Estimates for ideal, clean interfaces

Pd2Si(11-21)/MgF2(101); surrogate r²SCAN+rVV10 (remark: this method failed a lab check: work of separation); work of separation 0.55 J/m²
Pm-3m ScPt3(100) on Fm-3m TbN(100); surrogate r²SCAN+rVV10 (remark: this method failed a lab check: work of separation); work of separation 2.39 J/m²